Machine-learning estimates, not calculations

[estimated r²SCAN+rVV10] cubic YMg(100) deposited on cubic Mo3Ge(100): work per unit area to separate the interface into two free surfaces = 3.01 J/m2
[estimated r²SCAN+rVV10] I4/m Ta4N5(001) on I4/m Nb5Se4(100): work per unit area to separate the interface into two free surfaces = 0.83 J/m2
[estimated r²SCAN+rVV10] trigonal TiTe2(0001) deposited on hexagonal MoSe2(0001) (remark: this method failed a lab check: work of separation): work per unit area to separate the interface into two free surfaces = 0.3 J/m2
[estimated r²SCAN+rVV10] tetragonal MnAl(001) deposited on cubic Ti3InN(100): work per unit area to separate the interface into two free surfaces = 3.57 J/m2
[estimated r²SCAN+rVV10] I4/mcm TiSb2(112) on P63mc ZnO(0001)A (remark: this method failed a lab check: work of separation): work per unit area to separate the interface into two free surfaces = 1.95 J/m2
[estimated r²SCAN+rVV10] orthorhombic Ni2Si(101) deposited on cubic Pd(100): work per unit area to separate the interface into two free surfaces = 4.17 J/m2
[estimated r²SCAN+rVV10] rhombohedral InSe(0001) deposited on orthorhombic SrZnO2(001): work per unit area to separate the interface into two free surfaces = 0.45 J/m2
[estimated r²SCAN+rVV10] tetragonal Nb5Ge3(101) deposited on cubic Co(100): work per unit area to separate the interface into two free surfaces = 4.12 J/m2
[estimated r²SCAN+rVV10] orthorhombic IrGe(001) deposited on orthorhombic HfGe2(010): work per unit area to separate the interface into two free surfaces = 2.94 J/m2
[estimated r²SCAN+rVV10] trigonal Ti3O(0001) deposited on tetragonal CuAu(110): work per unit area to separate the interface into two free surfaces = 4.47 J/m2
[estimated r²SCAN+rVV10] cubic SrTiO3(100) deposited on tetragonal AgAuF4(100): work per unit area to separate the interface into two free surfaces = 1.07 J/m2
[estimated r²SCAN+rVV10] hexagonal YB2(11-20) deposited on monoclinic ZrTe3(001): work per unit area to separate the interface into two free surfaces = 1.86 J/m2